Estimates for ideal, clean interfaces

We ran ML-r²SCAN+rVV10 on the LaPb₃(100)/ScTaO₄(010) interface (remark: this method failed a lab check: work of separation) and found that its interfacial work of separation is 1.21 J m⁻².

When the Y₃Ge₄(001)/monoclinic MoO₂(100) interface is calculated with ML-r²SCAN+rVV10, the interfacial work of separation is 2 J m⁻².

When P42/mnm TaO2(100) on I41/a HfGeO4(001) is calculated with ML-r²SCAN+rVV10 (remark: this method failed a lab check: work of separation), the interfacial work of separation is 1.74 J m⁻².

We ran ML-r²SCAN+rVV10 on Fm-3m YSb(100) on P-62m Pd2Si(10-10) and found that its interfacial work of separation is 1.85 J m⁻².

When the Zr₅Si₃(101̄0)/CaP(101̄0) interface is calculated with ML-r²SCAN+rVV10 (remark: this method failed a lab check: work of separation), the interfacial work of separation is 3.13 J m⁻².

We ran ML-r²SCAN+rVV10 on the TbHg(111)/MgTiO₃(0001) interface (remark: this method failed a lab check: work of separation) and found that its interfacial work of separation is 2.24 J m⁻².

We ran ML-r²SCAN+rVV10 on the CdGeAs₂(101)/BaSnO₃(110) interface and found that its interfacial work of separation is 0.83 J m⁻².

We ran ML-r²SCAN+rVV10 on the Zr₂InN(0001)/MgAu(111) interface and found that its interfacial work of separation is 3.11 J m⁻².

When the SrTl(100)/Cu₂SnTe₃(010) interface is calculated with ML-r²SCAN+rVV10, the interfacial work of separation is 1.78 J m⁻².

We ran ML-r²SCAN+rVV10 on the Pd₃Sn(110)/ThGe(100) interface and found that its interfacial work of separation is 2.87 J m⁻².

When the MoN(101̄0)/ZrSiSe(001) interface is calculated with ML-r²SCAN+rVV10, the interfacial work of separation is 0.66 J m⁻².

We ran ML-r²SCAN+rVV10 on the V₃B₂(201)/SrSnO₃(001) interface (remark: this method failed a lab check: work of separation) and found that its interfacial work of separation is 3.56 J m⁻².

When the Nb₄O₅(101)/Ag₂ZnSiS₄(010) interface is calculated with ML-r²SCAN+rVV10 (remark: this method failed a lab check: work of separation), the interfacial work of separation is 1.33 J m⁻².

When the PdSi(011)/SnS(100) interface is calculated with ML-r²SCAN+rVV10 (remark: this method failed a lab check: work of separation), the interfacial work of separation is 0.82 J m⁻².

We ran ML-r²SCAN+rVV10 on the BaSnF₆(112̄0)/SrO₂(001) interface and found that its interfacial work of separation is 0.48 J m⁻².

We ran ML-r²SCAN+rVV10 on the Ta₅Ge₃(110)/V₃Sb(100) interface and found that its interfacial work of separation is 4.31 J m⁻².

When Pmc21 AlInN2(010) [wurtzite (10-10)] on I41/a BaWO4(001) is calculated with ML-r²SCAN+rVV10, the interfacial work of separation is 0.88 J m⁻².

We ran ML-r²SCAN+rVV10 on SrMoO₃(110) (cubic perovskite structure) covered by Co(0001) (remark: this method has passed no lab check, and failed one on pairs that react) and found that its interfacial work of separation is 2.04 J m⁻².

When the Ni₃C(112̄3)/Ag(110) interface is calculated with ML-r²SCAN+rVV10, the interfacial work of separation is 2.44 J m⁻².

When LiCl(110) (rock salt structure) covered by La(001) is calculated with ML-r²SCAN+rVV10 (remark: this method failed a lab check: a work of adhesion's change between two substrates), the interfacial work of separation is 0.46 J m⁻².

When W₂C(111) (ζ-Fe2N structure) covered by Pd(111) is calculated with ML-r²SCAN+rVV10 (remark: this method has passed no lab check, and failed one on pairs that react), the interfacial work of separation is 4.03 J m⁻².

We ran ML-r²SCAN+rVV10 on Pnnm Pd2B(110) on Pnma ZrGe(001) and found that its interfacial work of separation is 2.89 J m⁻².

When Cmcm ZrSi2(010) on Fm-3m CaS(100) is calculated with ML-r²SCAN+rVV10 (remark: this method failed a lab check: work of separation), the interfacial work of separation is 1.05 J m⁻².

When the Cr₃C₂(001)/Zr₃Te(110) interface is calculated with ML-r²SCAN+rVV10, the interfacial work of separation is 4.29 J m⁻².

We ran ML-r²SCAN+rVV10 on the TiC(100)/Sr₂ZnN₂(001) interface (remark: this method failed a lab check: work of separation) and found that its interfacial work of separation is 0.73 J m⁻².

We ran ML-r²SCAN+rVV10 on Pm-3m HfIr3(111) on P-3m1 Sb2Te(0001) and found that its interfacial work of separation is 2.13 J m⁻².

When P4/mmm FeNi(001) on I-4 Cu2ZnSnS4(001) is calculated with ML-r²SCAN+rVV10 (remark: this method failed a lab check: work of separation), the interfacial work of separation is 2.66 J m⁻².

When the RuO₂(100)/PtS₂(0001) interface is calculated with ML-r²SCAN+rVV10 (remark: this method failed a lab check: work of separation), the interfacial work of separation is 0.39 J m⁻².

We ran ML-r²SCAN+rVV10 on the NiMnSb(111)/Pr(0001) interface and found that its interfacial work of separation is 2.34 J m⁻².

We ran ML-r²SCAN+rVV10 on P63/mmc Mo2GaC(0001) on Pa-3 RuTe2(100) (remark: this method failed a lab check: work of separation) and found that its interfacial work of separation is 2.76 J m⁻².

When the TiAl(110)/Cu₃Al(021) interface is calculated with ML-r²SCAN+rVV10, the interfacial work of separation is 3.07 J m⁻².

When the YFeO₃(100)/Y₂O₃(110) interface is calculated with ML-r²SCAN+rVV10, the interfacial work of separation is 1.81 J m⁻².